Estimates, from a fitted model

# ML-estimated fundamental gap [electron-volts]; ML-estimated Debye temperature [K]; ML-estimated shear modulus μ [gigapascals]; ML-estimated volume per atom [Å^3]; ML-estimated compression modulus [gigapascals]
PrZn4B3O10 3.62 420 42.0 11.4 120
Si2O3 5.61 480 31.7 14.2 38
Dy9HfTi2In3S24 1.51 290 35.4 21 73
La0.96Al0.1Fe0.9O3 2.26 470 76 12.0 170
Rb1.95Cs0.05Te 2.98 120 5.4 50 13
Sm2.4Gd0.6MnAlS7 2.12 290 34.1 21 69
B2TlBr5O 3.98 120 5.4 28 11
Rb2.25Cs0.75LaCl6 6.51 150 7.1 37 15
CdAl2O0.4S3.6 3.78 320 23.5 22 50
CuBiCl2O 1.72 210 21.3 18.9 51
TlNd0.1Y0.9Te2 1.02 160 19.7 34 32
In0.3Ga1.7O3 4.44 510 73 11.0 170
LaTbSSeO 2.52 270 39.6 22 80
Ca0.9Cd0.1Br2 5.93 180 9.9 32 21
CsY4MnO8 2.46 400 54 14.9 120
In3.76Al0.24Se3 0.82 190 16.6 28 31
W2O0.92S0.08I2 1.29 150 16.4 26 35
Cs2TiAg2O4 3.00 190 15.6 21 37
CsNdCdS3 3.12 200 16.6 29 29
RbBa2P4.22As0.78O15 6.38 360 26.5 14.7 46
MgPSe 1.97 310 29.2 22 45
NaAgIn1.98Ga0.02GeS6 2.64 220 14.4 24 33
cubic Mg0.93Fe0.07O (Fm-3m) 4.60 880 118 9.5 170
HfS0.7Te1.3 0.57 180 22.2 27 34